Read every value below as a machine-learned estimate of what the stated method would give, not as a calculation or measurement. Some random noise has been added.

The ML-estimated r2SCAN number for the relaxed separation energy per unit area of delafossite-type PdCoO2(01-12) covered first with N at an areal density of 13.5 nm^-2 and then with Pd(111) (remark: not checked against measurements) is 0.1 J/m2.
Within ML-estimated r2SCAN, the relaxed separation work for the Al(111)/rhombohedral trifluoride-type AlF3(01-12) interface after the addition of 0.45 ML of F (remark: not checked against measurements) comes to 1.14 J/m².
What does ML-estimated r2SCAN+rVV10 give for the interfacial work of separation (both surfaces relaxed, impurity retained by the one that binds it more strongly) of a layer of Cu3Au(111) on a substrate of SrO(001) (rock salt structure) with Mn at 12.1 atoms per nm² sandwiched between them (remark: this method failed a lab check: a work of adhesion's change between two substrates)? 1.9 J/m2.
Modelling a film of Cu(001) on MoB(112) (α-MoB structure) with a sheet density of 7.8e14 F atoms per cm² at the interface (remark: this method has passed no lab check, and failed one on pairs that react) with ML-estimated r2SCAN+rVV10, one finds that the film-substrate work of separation (including relaxation, with the impurity remaining on the surface where it is more stable) is about 1.5 J/m².
The work of adhesion (energy per area to part the interface into relaxed surfaces, leaving the impurity where the energy is lower) for Sn(100) on MoB2(10-14) (rhombohedral MoB2 structure) with Mn at a coverage of 0.60 ML between them (remark: this method has passed no lab check, and failed one on pairs that react), according to ML-estimated r2SCAN+rVV10, is 3.2 J/m².
The ML-estimated r2SCAN impurity-modified work of separation for Ca(111) in contact with C-ended WC(0001) (tungsten carbide structure) across an interface containing O at 0.43 monolayer coverage (remark: not checked against measurements) is 3.4 J/m².
